Crystal & Symmetry & System & Functional & Remark & Result \\
\hline
triclinic SiTe5SeS & P-1, no. 2 & temperature: 300 & ML-r²SCAN+rVV10 & - & average lattice thermal conductivity κ_L at 300 K without isotope scattering (Boltzmann transport equation, r2SCAN) 0.78 W m⁻¹ K⁻¹ \\
monoclinic mercury chromium selenide Hg3Cr2Se6 & C2, no. 5 & - & ML-HSE06+D3 & - & estimated band gap E_g 0.33 eV \\
Ti2AlN(0001) contact to LaCuSe2(001) [P2_1/c] & - & - & ML-r²SCAN+rVV10 with HSE06 band edges & this method failed a lab check & electron Schottky barrier 0.64 eV \\
AuZn on top of N-terminated diamond(001) & - & - & ML-r²SCAN with HSE06 band edges & this method failed a lab check & electron Schottky barrier 3.37 eV \\
cubic Ru8Ni2Co3Fe2In2 & F-43m, no. 216 & - & ML-r²SCAN & - & E_f 0.11 eV per atom \\
monoclinic aluminium titanate & P2/m, no. 10 & - & ML-r²SCAN & - & total (electronic + ionic) dielectric constant 17.9 \\
a-GeAlOxNy (Ge:Al = 86:14, O:N = 65:35) & - & - & an ML model of a learned potential & - & density (d) 3.76 g/cm3 \\
Mo2C(101) contact to MgO(100) & - & - & ML-r²SCAN+rVV10 with HSE06 band edges & this method failed a lab check & electron Schottky barrier 2.84 eV \\
Sc2TiZnC & P4/mmm & (112) surface & ML-RPBE & - & DFT-RPBE adsorption energy E_ads of C 0.90 eV \\
Li2ZnO2 & Ibam & - & ML-r²SCAN & - & incompressibility 94 GPa \\
rhombohedral lutetium bismuth scandium oxide LuBi16Sc15O48 & R3, no. 146 & - & ML-r²SCAN and HSE06 & - & total (electronic + ionic) dielectric constant 36.3 \\
monoclinic Zr2TeI2(31-1) surface & Cm, no. 8 & - & ML-BEEF-vdW, on RPBE's structures & - & BEEF-vdW oxygen adsorption energy E_ads -1.75 eV \\
orthorhombic Ba-Ni-Bi compound BaNi2Bi & Pnma, no. 62 & - & ML-r²SCAN & - & E_f -0.27 eV per atom \\
trigonal PtAs2O6F2 & P-3, no. 147 & T/K = 300 & ML-r²SCAN+rVV10 & - & k_L (no isotope scattering) 7.8 W m⁻¹ K⁻¹ \\
cubic lutetium mercury sulfide Lu2HgS4 & Fd-3m, no. 227 & - & ML-r²SCAN & - & total (electronic + ionic) dielectric constant 18.3 \\
tetragonal strontium bismuth vanadium oxide Sr5BiV2O10 & I4/mmm, no. 139 & - & ML-HSE06 & - & estimated band gap E_g 0.22 eV \\
stack with a mixed oxide of titanium (75%) and lanthanum (25%) between amorphous SiO2 and amorphous HfO2 & - & - & ML-r²SCAN & a learned potential made the glass; this method failed a lab check; the HfO2 is largely crystalline & gate threshold voltage shift -0.219 V \\
a-Si0.8Ge0.11B0.09O1.955 & - & - & ML-r²SCAN & a learned potential made the glass & ε(0) 3.89 \\
SrPd2(111) contact to SiC(110) [F-43m] & - & - & ML-r²SCAN+rVV10 with HSE06 band edges & this method failed a lab check & electron Schottky barrier 0.76 eV \\
tetragonal dysprosium titanium silicide Dy2Ti3Si4 & P4_12_12, no. 92 & Si/Dy site exchange, charge: 0 & ML-r²SCAN & - & defect formation energy E_form of a closely spaced antisite pair 4.57 eV \\
BeMoTeO6 & P21212 & Te and Be on each other's sites, charge: 0 & ML-r²SCAN+rVV10 & - & defect formation energy E_form of a closely spaced antisite pair 2.56 eV \\
monoclinic Ti2ON2(20-1) surface & C2/m, no. 12 & - & ML-r²SCAN+rVV10 & - & ionization potential 6.35 eV \\
Zr2Au3Al & Pmm2 & - & ML-r²SCAN & - & ħω_p 4.23 eV \\
triclinic C14H16 & P-1, no. 2 & - & ML-HSE06 & - & estimated band gap E_g 4.45 eV \\